Task: estimate the ML-DFT (r2SCAN) result for ScMgLi2 (Cmcm).
Answer: ρ × λ (worst axis) 18.5 ×10⁻¹⁶ Ω m²